Properties predicted by machine learning for known or invented materials (not first-principles results)

Task: estimate the ML-r2SCAN result for (B,Ca)O_x-inserted amorphous SiO2/HfO2 (inserted cations: 50% B, 50% Ca) (remark: a learned potential made the glass; this method failed a lab check; the HfO2 is largely crystalline).
Answer: change in threshold voltage -0.605 V

Task: estimate the ML-r2SCAN result for amorphous SiO2/HfO2 with a dipole layer of Fe oxide (3.6×10¹⁴ cations/cm²) (remark: a learned potential made the glass; this method failed a lab check; the HfO2 is largely crystalline).
Answer: change in threshold voltage -0.191 V